These notes report only estimates from a machine-learned model of what the named methods would give, not calculations or measurements. Some random noise has been added.

For the trap binding energy (last interstitial only, all species neutral, positive if trapped) for the PV complex in α-Ge with an interstitial Co atom attached, the surrogate DFT-HSE06 value is 3.60 eV.
The predicted association energy (neutral pair from neutral constituents, energy released on pairing) for the Nb interstitial neighboring a Hf substitutional in Si (silicon), using surrogate DFT-HSE06, is 1.6 eV.
Within surrogate DFT-HSE06, the capture energy (drop in energy on adding one neutral interstitial to the neutral cluster) for the N4V cluster in diamond cubic Si (Fd-3m) with an interstitial Cu atom attached comes to 0.7 eV.
Surrogate DFT-HSE06 predicts the E_b (neutral pair from neutral constituents, energy cost of separating the pair) for the C–Li complex (C_i–Li_i) in diamond cubic Si (Fd-3m, No. 227) to be about 1.3 eV.
Surrogate DFT-HSE06 | the complex formed when interstitial Cu joins a dopant-vacancy complex of composition B3V in α-germanium (remark: all defects neutral) | incremental interstitial binding energy | 3.2 eV
As for Mg on Ge's site next to O on Ge's site in diamond-cubic Ge (Fd-3m), the binding energy Eb (positive = bound) for neutral defects with surrogate DFT-HSE06 comes out at 2.9 eV.
Evaluating the attachment energy (one extra neutral interstitial joining a neutral cluster, positive if bound) for a single Mn interstitial attached to the Sn3V complex in Si-I with surrogate DFT-HSE06 gives 2.44 eV.
For the complex formed when the Mo interstitial joins the vacancy-dopant cluster ZnV in diamond-cubic Ge (Fd-3m), we find the surrogate DFT-HSE06 capture energy (drop in energy on adding one neutral interstitial to the neutral cluster) to be 2.4 eV.
The complex binding energy (neutral defects, positive if bound) obtained with surrogate DFT-HSE06 for As on Ge's site next to interstitial Ta in diamond-cubic Ge (Fd-3m) is 0.1 eV.
Surrogate DFT-HSE06 | La on Ge's site next to interstitial Zr in zinc-blende SiGe (F-43m, an ordered alloy) | E_bind for neutral defects (energy released on pairing) | 2.3 eV
The surrogate DFT-HSE06 binding energy E_b (neutral pair from neutral constituents, positive means attraction) for interstitial Mo next to interstitial Ru in diamond-cubic Ge (Fd-3m) is 1.1 eV.
With the surrogate DFT-HSE06 functional, the binding energy (positive if they attract) (between neutral defects) for lithium at a substitutional site adjacent to niobium at a substitutional site in diamond cubic silicon (Fd3̄m, no. 227) works out to 3.2 eV.
